A fitted model's guesses for materials that may not exist (not calculations).

ML-DFT-r2SCAN run on GaSc2Al4 (I4/mmm) finished: smallest intraband plasma frequency = 4.31 eV
ML-DFT-r2SCAN run on BaPt2GaH (R-3m) finished: smallest intraband plasma frequency = 1.93 eV
ML-DFT-r2SCAN run on LaCu2Al (R-3m) finished: smallest intraband plasma frequency = 3.49 eV
ML-DFT-r2SCAN run on MgPtAl (Pnma) finished: smallest intraband plasma frequency = 4.82 eV
ML-DFT-r2SCAN run on Ca8CuAg2 (Cm) finished: smallest intraband plasma frequency = 2.45 eV
ML-DFT-r2SCAN run on Nb4Zn2Fe2Ir5 (I4/m) finished: smallest intraband plasma frequency = 2.24 eV
ML-DFT-r2SCAN run on ScMg5In6 (Immm) finished: smallest intraband plasma frequency = 5.39 eV
ML-DFT-r2SCAN run on Ca3Pd4Ge4 (Immm) finished: smallest intraband plasma frequency = 3.05 eV